Estimates, from a fitted model

Columns: ML-estimated heat of formation [eV per atom]; ML-estimated atomic volume [Å³]; ML-estimated bulk modulus [GPa]
Y5Fe2: -0.04 25.7 50
NiC₆: 0.28 8.48 176
CsVO₂F₂: -2.73 17.89 23.9
VCrMoSe₇: -0.57 22.3 31.1
SnCl₄ (P2₁/c, no. 14): -1.08 31.8 7.6
Ni2TiSb: -0.53 14.22 147
In(BrO3)3: -0.30 15.40 24.7
LaGa: -0.66 27.9 54
Co₃Ga₂(SiO₄)₃: -2.38 9.81 179
Re₂Yb₂Si₂O₁₁: -2.77 11.82 157
RbSb₃: -0.23 39.2 14.0
ZnH₂: 0.04 11.14 23.2
Cs₂NaErBr₆: -2.17 35.7 17.0
HfSe₃O₈: -1.62 14.75 32.8
Cu₂.₃Sn₀.₇O₄ (Pbam, no. 55): -1.12 10.78 137
Al₂FeGa: -0.28 15.03 107
Sr3Li3GaH12: -0.46 11.09 36.5
Ge19Ni14: -0.27 14.17 136
YbBe3: -0.09 13.21 85
CePr₄HoNi₂O₁₁: -3.25 13.34 154
K₂Fe₂PtBr₈: -1.09 29.6 15.5
BrCl: -0.12 30.6 7.5
Mn2GeO5: -2.00 10.99 130
TmBe13: -0.18 9.41 122